# Learned estimates of DFT results (not first-principles results)

[ML-r2SCAN] CoCsAs5 (P4/mmm): estimated E_g = 0.00 eV
[ML-RPBE] Sc4BiTe3(01-18) surface (R-3m): E_ad of S using RPBE = -1.59 eV
[an ML model of the study of adsorption in HSE06 (starting from r2SCAN's structures)] AgNa2P(10-11) surface (P6_3/mmc): adsorption energy E_ads of OH calculated with the HSE06 hybrid functional = -0.32 eV
[ML-r2SCAN] ScF3 (P-3c1): static relative permittivity = 8.3
[ML-r2SCAN] LaPdSn (Pnma): shear modulus μ = 30.8 GPa
[ML-r2SCAN with HSE06 band edges] CuSiB6 (P-1), Mg_Cu, at the chemical potential limit most favorable to the defect (remark: further charges may be stable): formation energy with the Fermi level at midgap = 1.05 eV
[ML-HSE06] CsScAlP3Se10 (P3): estimated E_g = 2.67 eV
[ML-HSE06] La2YLi3S6 (Pc): estimated E_g = 2.87 eV
[ML-DD-r2SCANH with spin-orbit coupling] ZnAl2Be3Te2Se5 (P-1): estimated E_g = 3.44 eV
[ML-r2SCAN] ZrIn2SrN4 (R-3m): estimated E_g = 1.29 eV
[ML-r2SCAN] RhSbSe(211) surface (P2_13): surface energy γ = 1.27 J m⁻²
[ML-r2SCAN with hybrid band edges] amorphous Al0.6Y0.4O1.29N0.14 on 4H-SiC (remark: a learned potential made the glass; this method failed a lab check): conduction band lineup (insulator measured from the semiconductor) = 0.67 eV